Surrogate-model predictions

Task: estimate the ML-estimated r²SCAN+rVV10 result for Ca₂Al₂O₅(010) covered by Mo₂C(010) (remark: this method failed a lab check: work of separation).
Answer: work of separation (WoS) 2.23 J m⁻²